Estimates for ideal, clean interfaces

{"formula": "Rb2Se3 (010) (Cmc21) on top of SrMoO4 (001) (I41/a)", "xc": "surrogate r2SCAN+rVV10", "work of separation [J/m²]": 0.46}